PtTi5In2 [Amm2] was studied in ML-DFT-r2SCAN, where its N(E_F) equals 0.57 per eV per atom.